Estimated by a model fitted to DFT

P63/mmc AuSn(10-10) on P6/mmm LaGa2(0001)
functional: ML-estimated r2SCAN+rVV10
work of separation W_sep: 2.34 J/m2

C2/m CoGe(100) on I41/amd Sn(100)
functional: ML-estimated r2SCAN+rVV10
work of separation W_sep: 1.88 J/m2

α-Co2Si (100)/pyrochlore Bi2Ir2O7 (100) interface
functional: ML-estimated r2SCAN+rVV10
work of separation W_sep: 2.71 J/m2

orthorhombic Bi2GeO5 (110)/tetragonal WO3 (001) interface
functional: ML-estimated r2SCAN+rVV10
work of separation W_sep: 0.34 J/m2